Estimates for ideal, clean interfaces

[estimated r2SCAN+rVV10] NbGe2 (10-11)/Ba2ZnN2 (101) interface (remark: this method failed a lab check: work of separation): ideal work of separation (W_sep) = 0.89 J/m^2
[estimated r2SCAN+rVV10] Zr2InN (0001)/TiTe2 (0001) interface: ideal work of separation (W_sep) = 1.96 J/m^2
[estimated r2SCAN+rVV10] YScO3 (001)/DyNiSb (110) interface: ideal work of separation (W_sep) = 1.43 J/m^2
[estimated r2SCAN+rVV10] MgSe2 (100)/ZnSnSb2 (100) interface: ideal work of separation (W_sep) = 0.48 J/m^2